Q: What does ML-hybrid DFT (HSE06) give for Ba$_3$RhSe$_5$ in P2$_1$/c?
A: The predicted bandgap is 0.4 eV.

Task: estimate the ML-r2SCAN+rVV10 result for the Al (001)/TaC (001) (rock salt type) interface (remark: this method failed a lab check).
Answer: interfacial work of separation 1.8 J/m^2

Task: estimate the ML-r2SCAN+rVV10 result for amorphous Al86Na14 oxide (remark: a learned potential made the glass).
Answer: formation energy per atom (E$_{form}$) -3.1 eV per atom

Task: estimate the ML-DD-RSH-CAM result for Mg on Cu's site in YCuTe2 in P3m1 (remark: further charges may be stable).
Answer: transition level ε(+/0) measured from the VBM 1.2 eV